Estimated by a model fitted to DFT

GaN (P63mc), tantalum migration by the interstitial mechanism, wurtzite, charge +4
functional: surrogate r2SCAN
migration enthalpy: 1.61 eV

orthorhombic YF3, -1 state of Br on interstitial sites
functional: surrogate HSE06
long-range migration barrier: 0.85 eV

β-Si3N4, Ti occupying one Si site and a single P atom replacing N on neighbouring sites
functional: ML-predicted HSE06
remark: shallow levels aren't counted
ε(+1/0) referenced to the valence band edge: 1.05 eV

AlN, Sb(i) [+3], wurtzite
functional: ML-r2SCAN
long-range migration barrier: 1.94 eV

diamond cubic Si (Fd-3m), Ag on Si's site next to interstitial Co
functional: estimated HSE06
remark: shallow levels aren't counted
0/-1 level relative to the VBM: 0.8 eV

baddeleyite-type HfO2, defect pair of the copper interstitial and the vanadium interstitial
functional: ML-estimated HSE06 hybrid DFT
remark: shallow levels aren't counted
(3+/2+) defect level below the bottom of the conduction band: 2.71 eV

ZrO2 (P42/nmc), diffusing Co interstitials in charge state +1, tetragonal
functional: estimated r2SCAN
diffusion barrier: 2 eV

InGaZnO4 (P2/m), Ga-on-Zn substitution paired with an extra Fe atom between lattice sites at nearest-neighbour distance, an ordered alloy
functional: ML-estimated HSE06
remark: shallow levels aren't counted
ε(+4/+3) measured down from the conduction band edge: 2.87 eV

α-quartz SiO2, Lu on Si's site next to N on O's site
functional: ML-predicted HSE06
neutral binding energy: 1.59 eV

hafnon, HfSiO4, Ni_Si substitutional defect with N substituting for O as its nearest neighbour
functional: surrogate HSE06
charge-neutral pair binding energy: 1.7 eV

Hf0.5Zr0.5O2 in hafnia's polar orthorhombic form, with Hf and Zr in alternate (001) planes, Mn_i defect next to a single Al atom replacing Hf
functional: ML-estimated HSE06
remark: shallow levels aren't counted
+2/+1 ionization level above the VBM: 2.43 eV

2H-WSe2 (P63/mmc), Li on W's site next to interstitial Li
functional: estimated HSE06
fixed-charge binding energy for Li_W(-3) + Li_i(+1) → Li_W–Li_i(-2): 1.6 eV